Estimated by a model fitted to DFT

Compound	Theory	Remark	Result
Ag(001)/Si-ended Mo₃Si(110) interface	ML-predicted r2SCAN+rVV10	this method has passed no lab check, and failed one on pairs that react	reversible work per unit area to separate the interface into two free surfaces 2.15 J m⁻²
CaAg(001) (Cmcm) on top of Pd₂Si(0001) (P6̄2m)	ML-predicted r2SCAN+rVV10	-	work per unit area to separate the interface into two free surfaces 2.33 J m⁻²
Fm-3m SrF2(111) on P212121 ZnO2H2(001)	ML-predicted r2SCAN+rVV10	-	work per unit area to separate the interface into two free surfaces 0.62 J m⁻²
Cr(110)/Sr-ended SrZrO₃(010) interface	ML-predicted r2SCAN+rVV10	this method failed a lab check: a work of adhesion's change between two substrates	reversible work per unit area to separate the interface into two free surfaces 1.3 J m⁻²
Na(110) on OsO2(110) (rutile structure)	ML-predicted r2SCAN+rVV10	this method has passed no lab check, and failed one on pairs that react	reversible work per unit area to separate the interface into two free surfaces 1.64 J m⁻²
Zr(0001)/LaGaO₃(010) interface	ML-predicted r2SCAN+rVV10	this method failed a lab check: a work of adhesion's change between two substrates	reversible work per unit area to separate the interface into two free surfaces 3.82 J m⁻²
ThNiSn(110) (F4̄3m) on top of LaGaO₃(100) (Pnma)	ML-predicted r2SCAN+rVV10	-	work per unit area to separate the interface into two free surfaces 1.82 J m⁻²
P4/mmm CoPt(101) on C2/m CoGe(110)	ML-predicted r2SCAN+rVV10	-	work per unit area to separate the interface into two free surfaces 3.34 J m⁻²